Values estimated by a neural network for real and hypothetical materials

1. Al0.1875Ga0.8125N–Mg0.0625Zn0.9375O heterointerface, coherently strained to (0001)-oriented GaN: ML-HSE06 with spin–orbit coupling (remark: this method failed a lab check) electron barrier from the first layer into the second -0.52 eV
2. InSb–Hg0.5625Cd0.4375S heterointerface, coherently strained to (001)-oriented InP: ML-HSE06 with spin–orbit coupling (remark: this method failed a lab check) electron barrier from the first layer into the second -0.72 eV
3. Ge–Al0.6875Ga0.3125As heterointerface, coherently strained to (001)-oriented AlAs0.5P0.5: ML-HSE06 with spin–orbit coupling (remark: this method failed a lab check) electron barrier from the first layer into the second -0.03 eV
4. Zn0.875Cd0.125Se0.0625Te0.9375/Cd0.4375Mg0.5625Se on InP(001): ML-HSE06 with spin–orbit coupling (remark: this method failed a lab check) electron barrier from the first layer into the second -0.78 eV
5. Si0.75Ge0.25–In0.0625Al0.5Ga0.4375As0.375Sb0.625 heterointerface, coherently strained to (001)-oriented Ge: ML-HSE06 with spin–orbit coupling (remark: this method failed a lab check) electron barrier from the first layer into the second 0.64 eV
6. CdS0.0625Te0.9375/CdS0.125Te0.875 on CdTe(110): ML-HSE06 with spin–orbit coupling (remark: this method failed a lab check) electron barrier from the first layer into the second -0.11 eV
7. Al0.8125Ga0.1875P–AlAs0.5P0.5 heterointerface, coherently strained to (001)-oriented GaAs: ML-HSE06 with spin–orbit coupling (remark: this method failed a lab check) electron barrier from the first layer into the second 0.11 eV
8. InAs0.75P0.25/In0.375Al0.625As0.125Sb0.875 on InAs(001): ML-HSE06 with spin–orbit coupling (remark: this method failed a lab check) electron barrier from the first layer into the second 1.23 eV